Properties predicted by machine learning for known or invented materials (not first-principles results)

Within ML-r2SCAN, AuScS2 in #166 is found to have a static dielectric constant ε_0 of 11.9.
AlS2 in #2 was studied in ML-r2SCAN and r2SCAN+rVV10, where its static dielectric constant ε_0 equals 7.2.
Within ML-r2SCAN, Ba2AuTaO6 in #79 is found to have a static dielectric constant ε_0 of 26.5.
Within ML-r2SCAN, RbTiO3 in #2 is found to have a static dielectric constant ε_0 of 9.6.
Within ML-r2SCAN and r2SCAN+rVV10, NaLi2AgS2 in #72 is found to have a static dielectric constant ε_0 of 9.1.
Within ML-r2SCAN+rVV10, CsGe2I5 in #12 is found to have a static dielectric constant ε_0 of 44.7.
Within ML-r2SCAN, BaMn3O6 in #5 is found to have a static dielectric constant ε_0 of 14.6.
Ca3Y4Cu4Se9S2 in #63 was studied in ML-r2SCAN, where its static dielectric constant ε_0 equals 17.1.